A neutral tantalum-site vacancy (V_Ta) in SrTa2B6 (Immm) (Ta-rich) was studied in ML-DFT (r2SCAN), where its formation energy equals 4.00 eV.
A neutral yttrium-site vacancy (V_Y) in Y2Zr5Ir3 (P-421m) (Y-rich) was studied in ML-DFT (r2SCAN), where its formation energy equals 2.74 eV.
Within ML-r2SCAN+rVV10, a neutral Ba vacancy in BaTe (P4/nmm) (Ba-rich) is found to have a formation energy of 6.13 eV.
Within ML-r2SCAN+rVV10, a neutral lead-site vacancy (V_Pb) in HgPbSe2 (P-4m2) (Pb-rich) is found to have a formation energy of 2.06 eV.
Within ML-r2SCAN+rVV10, a neutral sulfur-site vacancy (V_S) in ZrSn15S32 (R-3m) (S-rich) is found to have a formation energy of 1.78 eV.
Within ML-DFT (r2SCAN), a neutral boron-site vacancy (V_B) in HfB4 (P4/mbm) (B-rich) is found to have a formation energy of 0.53 eV.
Within ML-DFT (r2SCAN), a neutral scandium-site vacancy (V_Sc) in ScSiTaO6 (P42nm) (Sc-rich) is found to have a formation energy of 13.63 eV.
Within ML-DFT (r2SCAN), a neutral lanthanum-site vacancy (V_La) in La6Rh3P (P21/m) (La-rich) is found to have a formation energy of 1.92 eV.